Machine-learning estimates, not calculations

Within estimated HSE06, the complex formed by an interstitial Ni atom and Sr on the Be site (Ni_i–Sr_Be) in α-beryllium oxide is found to have a binding energy of the complex for (Sr_Be–Ni_i) (q = -4) formed from Sr_Be (q = -2) + Ni_i (q = -2) (energy cost of separating the pair) of 0.24 eV.

Interstitial W (W_i) diffusion in diamond-cubic carbon [Fd-3m, no. 227] (+1 charge state) was studied in ML-predicted r2SCAN, where its migration barrier equals 3.21 eV.

Interstitial Cr (Cr_i) diffusion in rutile germanium dioxide [P42/mnm, no. 136] (+2 charge state) was studied in estimated HSE06, where its migration barrier equals 0.91 eV.

The complex formed by Mo on the Zr site and C on the O site (MoZr–CO) in monoclinic zirconia was studied in estimated HSE06, where its binding energy of the complex for (C_O–Mo_Zr) (q = +4) formed from C_O (q = +3) + Mo_Zr (q = +1) (energy cost of separating the pair) equals 0.36 eV.

Within ML-estimated HSE06, interstitial C next to interstitial C in α-quartz SiO2 [P3221] is found to have a binding energy of the complex for (C_i–C_i) (q = +1) formed from C_i (q = 0) + C_i (q = +1) (energy cost of separating the pair) of 3.22 eV.

Within estimated HSE06, Ga on Zn's site next to Te on O's site in wurtzite ZnO [P63mc] is found to have a binding energy of the complex for Fermi level in the middle of the gap (energy cost of separating the pair) of 0.05 eV.

Within estimated HSE06, N on F's site next to Si on F's site in CaF2 [Fm-3m] is found to have a binding energy of the complex for (N_F–Si_F) (q = -2) formed from N_F (q = -1) + Si_F (q = -1) (energy cost of separating the pair) of 1.49 eV.

Within ML-HSE06, the complex formed by an interstitial Cl atom and C on the As site (Cl_i–C_As) in zinc-blende aluminum arsenide is found to have a binding energy of the complex for (C_As–Cl_i) (q = 0) formed from C_As (q = -1) + Cl_i (q = +1) (energy cost of separating the pair) of 1 eV.